Rough figures, taken from calculations and perturbed at random.

Using approximate r2SCAN+rVV10 with HSE06 band edges, we find that the valence band step from HfNI to Mo0.5W0.5Se2 for HfNI/Mo0.5W0.5Se2 bilayer (remark: this method failed a lab check: barrier for holes) is -0.48 eV.
Modelling BN/GaSe bilayer (remark: this method failed a lab check: barrier for holes) with approximate r2SCAN+rVV10 with HSE06 band edges, one finds that the valence band step from BN to GaSe is 0.86 eV.
The approximate r2SCAN+rVV10 with HSE06 band edges functional places the valence band step from WTe2 to PtSSe for WTe2/PtSSe bilayer (remark: this method failed a lab check: barrier for holes) at about -1.20 eV.
Modelling PtSeS on Mo0.75W0.25Te2 (remark: this method failed a lab check: barrier for holes) with approximate r2SCAN+rVV10 with HSE06 band edges, one finds that the valence band step from PtSeS to Mo0.75W0.25Te2 is about 1.56 eV.
Turning to GaS/phosphorene bilayer (remark: this method failed a lab check: barrier for holes), the approximate r2SCAN+rVV10 with HSE06 band edges valence band step from GaS to phosphorene amounts to about 1.3 eV.
Applied to MoSSe on PtSeS (remark: this method failed a lab check: barrier for holes), approximate r2SCAN+rVV10 with HSE06 band edges gives the valence band step from MoSSe to PtSeS as about -0.60 eV.
The table lists the approximate r2SCAN+rVV10 with HSE06 band edges valence band step from WSi2N4 to MoSeS for WSi2N4/MoSeS bilayer (remark: this method failed a lab check: barrier for holes) as about -0.70 eV.
Q: What is the approximate r2SCAN+rVV10 with HSE06 band edges valence band step from In2Se3-oct to GeI2 for In2Se3-oct/GeI2 bilayer (remark: this method failed a lab check: barrier for holes)? A: about 0.04 eV.
The approximate r2SCAN+rVV10 with HSE06 band edges result for the valence band step from GeBi2Te4 to BiTeI of GeBi2Te4/BiTeI bilayer (remark: this method failed a lab check: barrier for holes) is -1.0 eV.
Approximate r2SCAN+rVV10 with HSE06 band edges | MgCl2/SnSe2 bilayer (remark: this method failed a lab check: barrier for holes) | valence band step from MgCl2 to SnSe2 | about 2.27 eV
For a system consisting of MgAl2Se4/Bi2Se3 bilayer (remark: unreliable, as it has next to no gap; this method failed a lab check: barrier for holes), the approximate r2SCAN+rVV10 with HSE06 band edges valence band step from MgAl2Se4 to Bi2Se3 is about -0.8 eV.
For ZrNCl/MoSi2N4 bilayer (remark: this method failed a lab check: barrier for holes), the valence band step from ZrNCl to MoSi2N4 at the approximate r2SCAN+rVV10 with HSE06 band edges level of theory is about 1.19 eV.
Q: What is the approximate r2SCAN+rVV10 with HSE06 band edges valence band step from PtSe2 to Mo0.25W0.75S2 for PtSe2/Mo0.25W0.75S2 bilayer (remark: this method failed a lab check: barrier for holes)? A: about 0.12 eV.
Within the approximate r2SCAN+rVV10 with HSE06 band edges approximation, the valence band step from arsenene to SnSe for arsenene on SnSe (remark: this method failed a lab check: barrier for holes) takes the value about 0.4 eV.
